Machine-learning estimates, not calculations

| Formula | Functional | Separation work [J m⁻²] |
|---|---|---|
| ZnSiO3(100) [C2/c]/SiS2(100) [Ibam] interface | estimated r²SCAN+rVV10 | 0.29 |
| TiTc(100) [Pm-3m]/BaMoO3(111) [Pm-3m] interface | estimated r²SCAN+rVV10 | 3.61 |